Surrogate-model predictions for known or invented materials (not first-principles results).

According to ML-r2SCAN+rVV10, a Pnma LaYO$_{3}$(001)/P$\bar{3}$m1 SrMg$_{2}$Bi$_{2}$(0001) junction (remark: this method failed a lab check) has a work of separation of 1.2 J/m². According to ML-r²SCAN, BaAgZnO3 (space group Cm) has an estimated band gap of 0.1 eV.